Estimates for ideal, clean interfaces

With ML-estimated r2SCAN+rVV10, we obtain for Pt3Ge2 (100) on top of ZrGe (001) a work of separation of 3 J/m². With ML-estimated r2SCAN+rVV10, we obtain for I4/mmm In(001) on I4/m Zr5Te4(110) a work of separation of 0.98 J/m². With ML-estimated r2SCAN+rVV10, we obtain for Fm-3m Al(111) on P63/mcm Ti5Si3(10-10) a work of separation of 3.62 J/m². With ML-estimated r2SCAN+rVV10, we obtain for Au(001) on BaWO4(001) (scheelite structure) (remark: this method failed a lab check: a work of adhesion's change between two substrates) a work of separation of 0.54 J/m². With ML-estimated r2SCAN+rVV10, we obtain for Pd (110) on top of Sc2Se3 (001) (remark: this method failed a lab check: work of separation) a work of separation of 2.1 J/m². Calculations on P63/mmc Mo2GaC(0001) on P63/mmc Li3As(0001) with ML-estimated r2SCAN+rVV10 (remark: this method failed a lab check: work of separation) yield a work of separation of 1.59 J/m². With ML-estimated r2SCAN+rVV10, we obtain for Pd (111) on top of Ti5Se4 (110) a work of separation of 2.42 J/m². Calculations on Fm-3m Li2S(111) on P-3m1 CaZn2P2(0001) with ML-estimated r2SCAN+rVV10 yield a work of separation of 1.11 J/m². With ML-estimated r2SCAN+rVV10, we obtain for ScB12 (110) on top of Sr3SiO (100) (remark: this method failed a lab check: work of separation) a work of separation of 1.95 J/m². Calculations on P6/mmm TaB2(10-11) on Cmcm BaPd(010) with ML-estimated r2SCAN+rVV10 yield a work of separation of 1.47 J/m². With ML-estimated r2SCAN+rVV10, we obtain for Mo2N (101) on top of Tl (10-10) a work of separation of 2.36 J/m². With ML-estimated r2SCAN+rVV10, we obtain for Sr (0001) on top of Ti (0001) a work of separation of 1.8 J/m². Calculations on Sb2Te (0001) on top of CsCuO (010) with ML-estimated r2SCAN+rVV10 (remark: this method failed a lab check: work of separation) yield a work of separation of 0.32 J/m². With ML-estimated r2SCAN+rVV10, we obtain for MgSe2 (100) on top of SrZnO2 (101) a work of separation of 0.53 J/m². With ML-estimated r2SCAN+rVV10, we obtain for Mo2C (010) on top of NbSi2 (10-11) a work of separation of 4.29 J/m². With ML-estimated r2SCAN+rVV10, we obtain for I4/mmm VNi3(112) on P-3m1 Ge2Sb2Te5(0001) (remark: this method failed a lab check: work of separation) a work of separation of 1.79 J/m². Calculations on ferroelectric orthorhombic HfO2 (100) on top of BeS (110) with ML-estimated r2SCAN+rVV10 yield a work of separation of 0.91 J/m². With ML-estimated r2SCAN+rVV10, we obtain for the interface between Sr (111) and rutile-structured SiO2 (100) (remark: this method failed a lab check: a work of adhesion's change between two substrates) a work of separation of 0.86 J/m². Calculations on NbTe4 (110) on top of AgScSe2 (10-10) with ML-estimated r2SCAN+rVV10 (remark: this method failed a lab check: work of separation) yield a work of separation of 0.27 J/m². Calculations on RbCl (110) on top of cubic LaAlO3 (110) with ML-estimated r2SCAN+rVV10 yield a work of separation of 0.51 J/m². Calculations on P-6m2 WC(10-11) on P41212 TeO2(100) with ML-estimated r2SCAN+rVV10 (remark: this method failed a lab check: work of separation) yield a work of separation of 3.21 J/m². With ML-estimated r2SCAN+rVV10, we obtain for BaPd (010) on top of WSi2 (101) a work of separation of 1.68 J/m². Calculations on NbPd3 (001) on top of Ba5Sb4 (100) with ML-estimated r2SCAN+rVV10 (remark: this method failed a lab check: work of separation) yield a work of separation of 2.27 J/m². Calculations on hexagonal La (0001) on top of TaO2 (100) with ML-estimated r2SCAN+rVV10 yield a work of separation of 1.9 J/m². With ML-estimated r2SCAN+rVV10, we obtain for HfH2 (112) on top of tetragonal MoO2 (101) a work of separation of 2.84 J/m². Calculations on BP (100) on top of Ag2SiO3 (001) with ML-estimated r2SCAN+rVV10 yield a work of separation of 3.03 J/m². Calculations on Pnma Sb2S3(100) on I4/mmm Ba4As2O(001) with ML-estimated r2SCAN+rVV10 yield a work of separation of 0.97 J/m². Calculations on MoP (0001) on top of Zr3Te (101) with ML-estimated r2SCAN+rVV10 yield a work of separation of 3.6 J/m². With ML-estimated r2SCAN+rVV10, we obtain for Nb3Au (100) on top of TiGa3 (112) a work of separation of 3.49 J/m². Calculations on PtGe2 (010) on top of V3Si (100) with ML-estimated r2SCAN+rVV10 yield a work of separation of 3.34 J/m². With ML-estimated r2SCAN+rVV10, we obtain for Fm-3m Pb(100) on R-3m CuInO2(01-12) (remark: this method failed a lab check: work of separation) a work of separation of 0.73 J/m². Calculations on PdSi (011) on top of CaO (100) with ML-estimated r2SCAN+rVV10 (remark: this method failed a lab check: work of separation) yield a work of separation of 1.42 J/m².